These calculated values have been blurred a little, so none is exact.

With the approximate HSE functional, the metastable trap depth Ec − Et (2+/+) for the oxygen–vacancy complex (O_{N}–Vac_{N}) in BN (F-43m) (remark: O_N–v_N can rearrange into a lower defect) works out to 2.5 eV.
Applied to the silicon–fluorine complex (Si_{Ga}–F_{i}) in wurtzite GaN (remark: Si_Ga–F_i(+2) can rearrange into a lower defect), approximate HSE gives the metastable trap depth Ec − Et (2+/+) as about 2.9 eV.
In the case of the magnesium–hydrogen complex (Mg_{Hf}–H_{i}) in ferroelectric orthorhombic HfO2, the metastable trap depth Ec − Et (-/2-) from approximate HSE is 0.60 eV.
Density functional theory with approximate HSE puts the metastable trap depth Ec − Et (2+/+) for the fluorine–germanium complex (F_{O}–Ge_{Y}) in cubic Y2O3 at 1.80 eV.
Method: approximate HSE; property: metastable trap depth Ec − Et (3+/2+); structure: S on O's site next to Sn on Hf's site in monoclinic HfO2 (P21/c) (remark: a level of S_O–Sn_Hf may be missing); value: about 4.7 eV.
With approximate HSE, the metastable trap depth Ec − Et (+/0) for the nitrogen–silicon complex (N_{O}–Si_{Ge}) in tetragonal GeO2 is 3.2 eV.
Density functional theory with approximate HSE puts the metastable trap depth Ec − Et (0/-) for a hydrogen interstitial defect in rock-salt MgO at 2.09 eV.
The value we adopt for the approximate HSE metastable trap depth Ec − Et (6+/5+) of C on O's site next to Y on Al's site in α-Al2O3 (R-3c) (remark: C_O–Y_Al(+6) may not be converged; the host may rearrange around C_O–Y_Al(+6)) is about 7.25 eV.
For the silicon–tin complex (Si_{Zn}–Sn_{Zn}) in B4 ZnO (remark: Si_Zn–Sn_Zn(+4) may not be converged), the approximate HSE metastable trap depth Ec − Et (4+/3+) is about 0.3 eV.
As for Si on B's site next to Si on B's site in h-BN (P63/mmc), the metastable trap depth Ec − Et (0/-) with approximate HSE comes out at -0.05 eV.
The table lists the approximate HSE metastable trap depth Ec − Et (-/2-) for the germanium–hydrogen complex (Ge_{Si}–H_{i}) in β-Si3N4 as -0.09 eV.
We report the approximate HSE metastable trap depth Ec − Et (3+/2+) for the carbon–lithium complex (C_{O}–Li_{i}) in m-HfO2 as about 3.08 eV.
The value we adopt for the approximate HSE metastable trap depth Ec − Et (2+/+) of the aluminum–carbon complex (Al_{Zr}–C_{O}) in ordered Hf0.5Zr0.5O2 (Pc, modeled as an ordered alloy) is 2.26 eV.
The metastable trap depth Ec − Et (2+/+) obtained with approximate HSE for C on O's site next to Sn on In's site in bixbyite In2O3 (Ia-3) is 0.3 eV.
Applied to the phosphorus–hydrogen complex (P_{Si}–H_{i}) in 3C-SiC, approximate HSE gives the metastable trap depth Ec − Et (2+/+) as about 0.58 eV.
Approximate HSE metastable trap depth Ec − Et (4-/5-) for the vacancy–hydrogen complex (Vac_{Hf}–H_{i}) in hafnon (HfSiO4) (remark: v_Hf–H_i(-5) may not be converged): 2.69 eV.
Approximate HSE predicts the metastable trap depth Ec − Et (-/2-) for Ge on Al's site next to Ge on Al's site in α-Al2O3 (R-3c) to be 2.18 eV.
